{"compound": "Ba2SiS8O28", "space_group": "P21/c", "method": "ML-r²SCAN", "average lattice thermal conductivity κL at 300 K without isotope scattering (Boltzmann transport equation, r2SCAN) [W/m-K]": 0.76}
{"compound": "ZnIr3Rh", "space_group": "I4/m", "method": "ML-r²SCAN", "formation energy [eV per atom]": -0.07}
{"compound": "barium bismuth oxide Ba₂Bi₂O₅", "space_group": "P2₁/c", "system": "tin on the bismuth site (Sn_{Bi})", "method": "an ML model of the study of a defect (r2SCAN, against HSE06's band edges)", "remark": "further charges may be stable", "defect formation energy for a midgap Fermi level, minimized over the allowed atomic chemical potentials [eV]": 1.17}
{"compound": "intermetallic Y₃Zn₉Ga₂", "space_group": "Immm", "method": "ML-r²SCAN", "free-carrier plasma frequency [eV]": 4.13}
{"compound": "KLiMg₈Te₂O₇", "space_group": "P3₂21", "method": "ML-r2SCAN and r2SCAN+rVV10", "clamped-ion dielectric permittivity ε(∞)": 3.69}
{"compound": "Fm3̄m PbPo (110) with a P4/mmm NbIr (100) overlayer, coincidence cell 2", "method": "ML-r2SCAN+rVV10 with HSE06 band edges", "remark": "this method failed a lab check", "ΦBn [eV]": -0.22}
{"compound": "Li₄CaSi₃O₉", "space_group": "Ama2", "method": "ML-r²SCAN", "total (electronic + ionic) dielectric constant": 7.0}
{"compound": "Tb₃GdSc₄Te₄O₂₄", "space_group": "Cc", "method": "ML-r²SCAN", "hole effective mass mp* [m_0]": 6.1}
{"compound": "F4̄3m ZnSe (111)B/P6₃/mmc Li₃As (101̄1) stack, coincidence cell 4", "method": "ML-r2SCAN+rVV10", "remark": "this method failed a lab check", "W_sep [J m-2]": 1.24}
{"compound": "LaSnGa", "space_group": "Imm2", "method": "ML-r²SCAN", "formation energy [eV per atom]": -0.76}
{"compound": "intermetallic Ba₂TaMo₃Pd", "space_group": "C2", "method": "ML-r2SCAN, quasi-harmonic to first order", "r²SCAN orientation-averaged coefficient of linear thermal expansion at 300 K [×10⁻⁶ K⁻¹]": 10.5}
{"compound": "AgK(ClO₄)₂", "space_group": "P2₁/m", "method": "ML-r2SCANh", "remark": "without LO-TO splitting", "highest-frequency Γ mode without LO–TO splitting [1/cm]": 1249}
{"compound": "Fm3̄m MgSe (100) grown on P4₂/mnm TiO₂ (100)", "method": "ML-r2SCAN+rVV10 with HSE06 band edges", "valence-band offset (film minus the substrate) [eV]": 2.48}
{"compound": "zirconium in aluminum at 800 K", "method": "ML-r²SCAN", "grain boundary segregation free energy [eV]": -0.43}
{"compound": "melt-quenched amorphous NaWAlOx (Na:W:Al = 52:28:20)", "method": "ML-r2SCAN with HSE06's shift", "remark": "a learned potential made the glass; this method failed a lab check", "estimated Eg (Tauc) [eV]": 4.71}
{"compound": "InAlAs₂ (110) contacted by ScNi", "method": "ML-r2SCAN with HSE06 band edges", "remark": "this method failed a lab check", "ΦBn [eV]": 0.26}